Predictions of a model fitted to DFT

[an ML model of the study of a defect (r2SCAN, against HSE06's band edges)] CuGe12P3Si16 in P1, no. 1, S at an interstitial site (S_i) (remark: further charges may be stable): defect formation energy for a midgap Fermi level, minimized over the allowed atomic chemical potentials = 2.3 eV
[an ML model of the study of a defect (r2SCAN+rVV10, against HSE06's band edges)] Al2AsSb in I-42d, no. 122, Be on the Al site (Be_Al) (remark: further charges may be stable): defect formation energy for a midgap Fermi level, minimized over the allowed atomic chemical potentials = 0.2 eV